Machine-learning estimates, not calculations

surrogate r2SCAN+rVV10 gives tetragonal Bi<sub>2</sub>O<sub>2</sub>Se (103) on a cubic KZnF<sub>3</sub> (110) substrate an ideal work of separation (W<sub>sep</sub>) of 0.65 J m⁻².
surrogate r2SCAN+rVV10 gives cubic Pt (111) on an orthorhombic ZrSi (010) substrate an ideal work of separation (W<sub>sep</sub>) of 4.46 J m⁻².
surrogate r2SCAN+rVV10 gives Fm-3m Al(111) on P63mc MoN(10-11) an ideal work of separation (W<sub>sep</sub>) of 3.09 J m⁻².
surrogate r2SCAN+rVV10 predicts that I41md NbP(001) on P4/mmm K2PdCl4(001) (remark: this method failed a lab check: work of separation) has an ideal work of separation (W<sub>sep</sub>) of 2.22 J m⁻².
surrogate r2SCAN+rVV10 predicts that tetragonal Hf<sub>2</sub>Si (101) on a hexagonal Mo<sub>2</sub>GaC (0001) substrate has an ideal work of separation (W<sub>sep</sub>) of 4.61 J m⁻².
surrogate r2SCAN+rVV10 gives orthorhombic Ir<sub>2</sub>Si (100) on a hexagonal MoC (10-11) substrate an ideal work of separation (W<sub>sep</sub>) of 5.13 J m⁻².
surrogate r2SCAN+rVV10 predicts that cubic PtP<sub>2</sub> (110) on a cubic MgAl<sub>2</sub>O<sub>4</sub> (110) substrate has an ideal work of separation (W<sub>sep</sub>) of 1.36 J m⁻².
surrogate r2SCAN+rVV10 predicts that cubic Pd (100) on an orthorhombic AgCuS (110) substrate (remark: this method failed a lab check: work of separation) has an ideal work of separation (W<sub>sep</sub>) of 2.51 J m⁻².